# Properties predicted by machine learning for materials that may not exist (not calculations)

Calculations on TlO [F-43m, cubic] with ML-DFT-r2SCAN yield a predicted band-gap energy of 0.24 eV.
With ML-r2SCAN+rVV10, we obtain for C15H13BrO5S [P-1, triclinic] a m_h of 8.3 mₑ.
With ML-r2SCAN+rVV10, we obtain for the Pt3Sn(111)–PtTe2 monolayer interface an unrelaxed work of separation W_sep of 1.41 J/m2.
Calculations on Zn2MnO6 [P2/m, monoclinic] with ML-r2SCAN+U yield a bulk modulus of 130 GPa.